Calculated results with some random noise added

{"formula": "zinc-blende GaSb", "sg": "F-43m", "case": "first-neighbour pair formed by Ga on the Sb sublattice and a vacant Sb site", "xc": "approximate HSE06", "remark": "Ga_Sb–v_Sb(-3) can rearrange into a lower defect; the host may rearrange around Ga_Sb–v_Sb(-3); Ga_Sb–v_Sb can rearrange into a lower defect; v_Sb(-1) can rearrange into a lower defect; v_Sb can rearrange into a lower defect", "binding energy (attraction positive) for Ga_Sb(-2) + v_Sb(-1) → Ga_Sb–v_Sb(-3) [eV]": 0.32}
{"formula": "alpha-Ge", "case": "Al on the Ge sublattice in the first coordination shell of Sb on the Ge sublattice", "xc": "approximate HSE06", "E_B (neutral) [eV]": 1.36}
{"formula": "HfO2", "sg": "Pca21", "case": "Ti on the Hf sublattice adjacent to Si substituting for Hf", "xc": "approximate HSE06", "charge-neutral pair binding energy [eV]": 0.48}
{"formula": "cubic Y2O3", "case": "H_i-O_i pair", "xc": "approximate HSE06", "complex binding energy, H_i(+1) + O_i(0) → H_i–O_i(+1) [eV]": 0.03}
{"formula": "HfZrO4", "sg": "Pc", "case": "La on the Zr site next to a W_Hf substitution, an ordered alloy", "xc": "approximate HSE06", "remark": "some electrons of La_Zr–W_Hf(-5) may be the host's own; La_Zr–W_Hf(-5) may not be converged; some electrons of W_Hf(-4) may be the host's own", "complex binding energy for total charge -5 [eV]": -0.68}
{"formula": "α-quartz GeO2", "sg": "P3121", "case": "complex of Al on the Ge site and P replacing a Ge atom", "xc": "approximate HSE06", "pair binding energy (Al_Ge(0) + P_Ge(+1) → Al_Ge–P_Ge(+1)) [eV]": 0.4}
{"formula": "4H-SiC", "sg": "P63mc", "case": "Cl_C-Sc_Si pair", "xc": "approximate HSE06", "binding energy (positive if they attract) (Cl_C(+2) + Sc_Si(-1) → Cl_C–Sc_Si(+1)) [eV]": 2.13}
{"formula": "wurtzite AlN", "case": "single Hf atom replacing Al paired with Ca substituting for Al at nearest-neighbour distance", "xc": "approximate HSE06", "binding energy (positive if they attract) (between neutral defects) [eV]": 4.7}
{"formula": "α-quartz SiO2", "sg": "P3221", "case": "1NN complex of one O atom in an interstitial position with the O_i defect", "xc": "approximate HSE06", "energy gain upon O_i(0) + O_i(0) → O_i–O_i(0) [eV]": 1.9}
{"formula": "cuprite Cu2O", "case": "nearest-neighbour pair of interstitial H and the N_O substitutional defect", "xc": "approximate HSE06", "binding energy (positive if they attract) (N_O(-1) + H_i(+1) → N_O–H_i(0)) [eV]": 2.07}
{"formula": "rock-salt MgO", "case": "O vacancy beside a Sc atom occupying a Mg site", "xc": "approximate HSE06", "reaction energy gain for Sc_Mg(+1) + v_O(+2) → Sc_Mg–v_O(+3) [eV]": -1.4}
{"formula": "β-Si3N4", "case": "nearest-neighbour pair of the Ti_Si substitutional defect and Ge occupying one Si site", "xc": "approximate HSE06", "remark": "Ge_Si–Ti_Si(-3) has rearranged away from the named sites; some electrons of Ge_Si–Ti_Si(-3) may be the host's own", "binding energy with the Fermi level at the conduction band's bottom [eV]": -0.62}
{"formula": "α-Al2O3", "sg": "R-3c", "case": "complex of substitutional carbon on the aluminum sublattice and carbon in place of one aluminum atom", "xc": "approximate HSE06", "binding energy (attraction positive) for C_Al(-1) + C_Al(-1) → C_Al–C_Al(-2) [eV]": 4.68}
{"formula": "diamond cubic Si", "sg": "Fd-3m", "case": "B at a site normally held by Si directly beside P at a site normally held by Si", "xc": "approximate HSE06", "neutral-state association energy [eV]": 1.24}
{"formula": "rhombohedral LaAlO3", "case": "1NN complex of one F atom in place of a host O atom with the F-on-O substitution", "xc": "approximate HSE06", "E_B (neutral) [eV]": -0.12}
{"formula": "β-Ga2O3", "case": "complex of S on the O sublattice and N occupying one O site at nearest-neighbour separation", "xc": "approximate HSE06", "association energy for N_O(-1) + S_O(0) → N_O–S_O(-1) [eV]": 0.1}
{"formula": "zinc-blende GaAs", "case": "vacant Ga site next to Be at a site normally held by Ga", "xc": "approximate HSE06", "remark": "Be_Ga–v_Ga can rearrange into a lower defect; v_Ga can rearrange into a lower defect", "binding energy associated with Be_Ga(-1) + v_Ga(-1) → Be_Ga–v_Ga(-2) [eV]": 0.06}
{"formula": "wurtzite ZnO", "sg": "P63mc", "case": "Cl_O-V_Zn pair", "xc": "approximate HSE06", "binding energy for all-neutral constituents [eV]": 3.57}
{"formula": "In0.5Ga0.5As, with In and Ga in alternate (001) planes (the real alloy is mostly random)", "case": "nearest-neighbour pair of the Sn_In substitutional defect and Si occupying one Ga site", "xc": "approximate HSE06", "charge-neutral pair binding energy [eV]": -0.44}
{"formula": "wurtzite GaN", "sg": "P63mc", "case": "In_Ga substitutional defect and the Mg_Ga substitutional defect side by side", "xc": "approximate HSE06", "remark": "a level of In_Ga–Mg_Ga(0) may be missing", "binding energy (positive if they attract) (Fermi level at the valence band's top) [eV]": -0.02}
{"formula": "diamond", "case": "first-neighbour pair formed by the P_C substitutional defect and Be occupying one C site", "xc": "approximate HSE06", "binding energy of the neutral pair [eV]": 5}
{"formula": "h-BN", "sg": "P63/mmc", "case": "substitutional B on the N sublattice paired with Mg replacing a B atom", "xc": "approximate HSE06", "complex binding energy with E_F at mid-gap [eV]": 2.46}
{"formula": "hafnon, HfSiO4", "case": "La on Hf's site next to P on Si's site", "xc": "approximate HSE06", "binding energy of the complex formed via La_Hf(-1) + P_Si(-1) → La_Hf–P_Si(-2) [eV]": 0.34}
{"formula": "InGaZnO4", "sg": "P2/m", "case": "Sn occupying one In site and O at an interstitial site on neighbouring sites, an ordered alloy", "xc": "approximate HSE06", "remark": "Sn_In–O_i(-1) is lower with its parts further apart", "complex binding energy, Sn_In(+1) + O_i(-2) → Sn_In–O_i(-1) [eV]": 0.15}